Values estimated by a neural network for known or invented materials (not first-principles results).

Compound; Symmetry; System; Theory; Remark; Result
Th2Rh2In; Cmmm; -; ML-r2SCAN+rVV10; -; predicted energy gap 0.0 eV
BePuN2; Pna21; -; an ML model of a calculation of effective masses (r2SCAN on HSE06's structure, without spin-orbit coupling); -; average hole effective mass 2.2 m_e
Na16ZnCd3Ge8Se24; R3m; -; ML-DFT-r2SCAN; without LO-TO splitting; highest phonon wavenumber at q = 0 (without LO–TO splitting) 304 cm-1
SrNi6Si4(11-21) surface; P-6m2; -; ML-DFT-r2SCAN; -; work function 4.0 eV
TlLaS2; R-3m; -; ML-r2SCAN+rVV10; -; G 23 GPa
LiIr2As; Fm-3m; (110) surface; ML-DFT-r2SCAN; -; γ_surf 1.0 J/m²
Sn; Fd-3m; dilute Nb solute; ML-DFT-r2SCAN; -; solution energy relative to the elemental solute 2.8 eV
CuZn(110)/LaAlO3(10−10) interface; -; -; ML-r2SCAN+rVV10; this method failed a lab check; ideal work of separation 0.8 J/m²